The numbers that follow are not calculations or measurements: all are machine-learned estimates of what the specified method would give. Some random noise has been added.

The minimum segregation energy (interface minus semiconductor interior, at the most favourable site) that ML-r2SCAN assigns to a single Zn atom replacing Ge at the interface of PdGe on Ge(111) (remark: an idealized interface) is -1.6 eV.
In ML-r2SCAN, the interfacial segregation energy associated with the Pt2Ge/Ge(001) heterointerface hosting one Ti atom in an interstitial position (remark: an idealized interface) is -2.3 eV.
For the segregation energy per dopant atom of the TaCr2/Si(111) heterointerface hosting interstitial Cu (remark: an idealized interface), ML-r2SCAN yields about -1.64 eV.
ML-r2SCAN best-site segregation energy for the Ni_i defect at the interface that SiGe(001) forms with Ca5Ge3 (remark: an idealized interface): -1.1 eV.
The ML-r2SCAN functional places the segregation energy (final minus initial energy as the dopant leaves the semiconductor interior for the best interface site) for Mg at a site normally held by Si at the interface of EuSi2 on Si(110) (remark: an idealized interface) at -3.3 eV.
The short answer is that the ML-r2SCAN segregation energy (best interface site versus semiconductor bulk, negative values favour pile-up) for the amorphous Al0.6Si0.4O1.7/Si(001) heterointerface hosting an interstitial Nb atom (remark: an idealized interface; a learned potential made the glass) is -0.2 eV.
The ML-r2SCAN prediction for the bulk-to-interface segregation energy of substitutional Sn on the Ge site at an interface site in the Y3Si5/Ge(110) stack (remark: an idealized interface) is about -0.3 eV.
In this work, the interfacial segregation energy for the In_Ge substitutional defect at the interface of Zr (hcp) on Ge(111) (remark: an idealized interface) at the ML-r2SCAN level is -0.7 eV.
With the ML-r2SCAN functional, the interface segregation energy (lowest-energy interface site minus semiconductor bulk site) for Bi on the Si sublattice placed at the amorphous Al0.6Nd0.4O1.5-on-Si(001) interface (remark: an idealized interface; a learned potential made the glass) works out to -0.4 eV.
